Estimates for ideal, clean interfaces

We ran estimated r2SCAN+rVV10 on hexagonal C(0001) grown on NaCl-type ThGe(100) and found that its W$_{sep}$ is 0.41 J m-2.
We ran estimated r2SCAN+rVV10 on rutile RuO$_{2}$(101) grown on rhombohedral Bi$_{2}$Te$_{3}$(0001) (remark: this method failed a lab check: work of separation) and found that its W$_{sep}$ is 0.36 J m-2.
We ran estimated r2SCAN+rVV10 on orthorhombic V$_{6}$Si$_{5}$(110) grown on rhombohedral KLaTe$_{2}$(01$\bar{1}$2) (remark: this method failed a lab check: work of separation) and found that its W$_{sep}$ is 1.29 J m-2.
We ran estimated r2SCAN+rVV10 on tetragonal RbN$_{3}$(001) grown on hexagonal GaS(0001) and found that its W$_{sep}$ is 0.16 J m-2.
We ran estimated r2SCAN+rVV10 on I4/mmm In(110) on I41/a SrWO4(112) (remark: this method failed a lab check: work of separation) and found that its W$_{sep}$ is 0.46 J m-2.
We ran estimated r2SCAN+rVV10 on cubic TbHg(110) grown on hexagonal Hf(10$\bar{1}$0) and found that its W$_{sep}$ is 2.87 J m-2.
When a film of AgMg(110) on LaOBr(001) is calculated with estimated r2SCAN+rVV10 (remark: this method failed a lab check: a work of adhesion's change between two substrates), the W$_{sep}$ is 0.24 J m-2.
We ran estimated r2SCAN+rVV10 on Fm-3m Co(111) on Pm-3m YPt3(111) and found that its W$_{sep}$ is 3.41 J m-2.